formula  space group  case  method  result
As<sub>3</sub>BeHgSb  C2  temperature: 300  ML-r2SCAN meta-GGA  isotropic average of the lattice thermal conductivity tensor at 300 K without isotopic disorder (phonon Boltzmann equation, r2SCAN meta-GGA) 3.3 W/(m K)
AgScTe<sub>2</sub>  P3m1  at T = 300 K  ML-r2SCAN+rVV10  lattice thermal conductivity κ<sub>pure</sub> of isotopically pure material 0.92 W/(m K)
Rb4In2SnTa2O12  P-3m1  at 300 K  ML-r2SCAN meta-GGA  lattice thermal conductivity κ<sub>pure</sub> of isotopically pure material 5.6 W/(m K)
BeCd<sub>3</sub>Se<sub>4</sub>  I-42m  at T = 300 K  ML-r2SCAN+rVV10  lattice thermal conductivity κ<sub>pure</sub> of isotopically pure material 4.8 W/(m K)